Surrogate-model predictions

HgCdTe2(112) [zincblende (110)]/cubic ZnS(110) junction | surrogate r2SCAN+rVV10 | separation work: 0.3 J/m^2
Pc Ag2ZnSiS4(010) on Pnma SrIn2O4(101) | surrogate r2SCAN+rVV10 | separation work: 0.55 J/m^2
Cr5B3(001)/Ir2Si(001) junction | surrogate r2SCAN+rVV10 | separation work: 5.27 J/m^2
YGe3(010)/Cr5B3(001) junction | surrogate r2SCAN+rVV10 | separation work: 5.28 J/m^2